Surrogate-model predictions

| Compound | Method | Remark | Work of separation [J m⁻²] |
|---|---|---|---|
| Fm-3m Co2MnSi(111) on I4/mmm MoSi2(110) | ML-estimated r2SCAN+rVV10 | - | 4.02 |
| ZnO (10-10) covered by AlN (0001)B | ML-estimated r2SCAN+rVV10 | - | 2.71 |
| CrSBr (001) covered by ZnWO4 (010) | ML-estimated r2SCAN+rVV10 | - | 0.24 |
| Rb2S3 (100) covered by V2AlC (0001) | ML-estimated r2SCAN+rVV10 | this method failed a lab check: work of separation | 2.59 |
| ZrMo2 (110) covered by Hf5Ge3 (10-10) | ML-estimated r2SCAN+rVV10 | - | 5.63 |
| HfW2 (100) covered by Na (100) | ML-estimated r2SCAN+rVV10 | - | 1.62 |
| Ti2GaN (0001) covered by Hf5Al3N (0001) | ML-estimated r2SCAN+rVV10 | - | 4.41 |
| ScRh3 (111) covered by Sm (0001) | ML-estimated r2SCAN+rVV10 | - | 3.62 |